Machine-learning estimates.

We ran ML-r²SCAN on a dilute Si solute in Cu in Fm-3m and found that its heat of solution ΔH_sol from the pure element is -0.2 eV.
We ran ML-r²SCAN on a dilute Cu solute in Zr in P63/mmc and found that its heat of solution ΔH_sol from the pure element is 0.6 eV.
When a dilute Al solute in Ir in Fm-3m is calculated with ML-r²SCAN, the heat of solution ΔH_sol from the pure element is -1.7 eV.
We ran ML-r²SCAN on a dilute Mo solute in fcc Rh and found that its heat of solution ΔH_sol from the pure element is -1.0 eV.
When a dilute Zr solute in Ag in P63/mmc is calculated with ML-r²SCAN, the heat of solution ΔH_sol from the pure element is 0.4 eV.
We ran ML-r²SCAN on a dilute Zr solute in face-centered tetragonal In and found that its heat of solution ΔH_sol from the pure element is -0.5 eV.
When a dilute Ir solute in fcc Al is calculated with ML-r²SCAN, the heat of solution ΔH_sol from the pure element is -2.2 eV.